At the ML-r2SCAN level, the (112̄1) surface of Mn₇Al₇Si₈Ge₃ in P3₂12, trigonal shows an ionization potential of 4.6 eV.

According to ML-RPBE, the (112) surface of Pt₅ZnGe in P4/mmm, tetragonal has an energy of fluorine adsorption with the revised Perdew–Burke–Ernzerhof (RPBE) functional of 0.4 eV.

According to ML-r2SCAN, ZnHfN₂ in I4̄2d, tetragonal has an ε_s of 13.

At the ML-r2SCAN level, La₄O₄Se₂S in Amm2, orthorhombic shows a hole effective mass of 0.9 m₀.

According to ML-r2SCAN+rVV10 with HSE06 band edges, I4/mmm WSi2(001) on F-43m ZnSe(110) (remark: this method failed a lab check) has an E_c − E_F at the interface of 0.8 eV.

According to ML-r2SCAN, Y₅PtAg₄ in P4/mmm, tetragonal has a bulk modulus B_0 of 79 GPa.

At the ML-r2SCAN+rVV10 level, Ca2N2S in C2/c shows a shear modulus μ of 41 GPa.

According to ML-r2SCAN+U, Sm₈Mn₃VCl₁₅O₅ in P1̄, triclinic has a m_e* of 6 m₀.

At the ML-r2SCAN level, Mn and Ca on each other's sites in CaMnGe in P4/nmm (charge: 0) shows an energy cost of swapping two nearby atoms of 2.6 eV.

According to ML-r2SCAN, Lu₃HfN in Pmn2₁, orthorhombic has a shear modulus μ of 54 GPa.

At the ML-r2SCAN level, gold in iridium at 750 K shows a free energy of grain boundary segregation of -0.7 eV.

At the ML-r2SCAN level, ZnSe(001) covered by NbB₂ shows an areal energy density of the interface of 1.0 J m⁻².

According to ML-r2SCAN+rVV10 with HSE06 band edges, 1L α-In₂Se₃ (tetrahedral In down) contacted by Ag(111) (remark: this method failed a lab check) has an E_c − E_F at the interface of 0.2 eV.

According to ML-r2SCAN, Ag₆TePt₂O₃ in P6₃/mmc, hexagonal (remark: without LO-TO splitting) has a highest-frequency Γ mode without LO–TO splitting of 490 1/cm.

At the ML-r2SCAN level, the neutral Va_O defect in GdYH₂O₂ in Pmc2₁, orthorhombic (at the O-rich extreme) shows a formation enthalpy of 6.4 eV.

According to ML-r2SCAN+rVV10, the (101̄2) surface of Y₁₀Ge₃Te₃ in P6̄2m, hexagonal has a specific surface energy of 1.1 J m⁻².

According to ML-r2SCAN+rVV10, PdAs₂(100)/Ba₂TiO₄(001) (remark: this method failed a lab check) has an interface separation energy of 0.6 J m⁻².

At the ML-r2SCAN+U level, MgTiGe3O9 in P-1 shows an average linear thermal expansion coefficient at room temperature of 6 ×10⁻⁶ K⁻¹.

At the ML-HSE06+SOC level, the Al₀.₆₂₅In₀.₃₇₅P–Ge heterointerface, strained to GaAs (110) (remark: this method failed a lab check) shows a valence-band edge of the first layer above that of the second layer of -1.4 eV.

According to ML-r2SCAN, VSn₂ in I4/mmm, tetragonal has a shear modulus μ of 57 GPa.

According to ML-r2SCAN+rVV10, Y₁₂Ge₅Bi₈P₆S₉ in P4/mmm, tetragonal has a shear modulus μ of 39 GPa.

At the ML-r2SCAN+rVV10 with HSE06 band edges level, the hexagonal CdSe(101̄0)/cubic CdS(100) interface shows a valence-band edge of the film above that of the substrate of 0.5 eV.

According to ML-r2SCAN, AgNbWO₆ in P4̄2₁m, tetragonal has an ion-clamped dielectric constant of 5.8.

According to ML-r2SCAN, Fe2Co4NiO3 in P-6 has a formation energy per atom of -0.6 eV per atom.

At the ML-r2SCAN level, In(SO₄)(OH) in C2/c, monoclinic (remark: without LO-TO splitting) shows a highest-frequency Γ mode without LO–TO splitting of 3677 1/cm.

At the ML-r2SCAN with HSE06 band edges level, the Zr_Si defect in silicon dioxide in P3₂21, trigonal (remark: further charges may be stable) shows a trap level E_t − E_v (0/1−) of 7.4 eV.

At the ML-HSE06 level, the (100) surface of Na₂CrTi₂S₆ in C2/m, monoclinic (from the bulk band edges) shows an ionization potential of 4.1 eV.

At the ML-r2SCAN level, the (131̄) surface of La₄Mg₉AsP₂N₇ in C2, monoclinic shows a specific surface energy of 1.0 J m⁻².

According to ML-r2SCAN, Yb6TiSiO2 in Pmmm has a bulk modulus B_0 of 66 GPa.

At the ML-r2SCAN level, Ni in Ta at 650 K shows a free energy of grain boundary segregation of -1.3 eV.

At the ML-r2SCAN with HSE06 band edges level, Ga₂AsSb(110) covered by HfRh (remark: this method failed a lab check) shows an E_c − E_F at the interface of 0.0 eV.

According to ML-r2SCAN+rVV10, HfMo₂(111)/ZrAl₃(001), lattice match 2 (remark: this method failed a lab check) has an interface separation energy of 4.8 J m⁻².